{"compound": "Na0.5Ag0.5NbO3/PbSnO3 on KNbO3(001)", "method": "an ML model of a dielectric-dependent hybrid + SOC", "remark": "this method failed a lab check", "band offset VBM(Na0.5Ag0.5NbO3) − VBM(PbSnO3) [eV]": 0.1}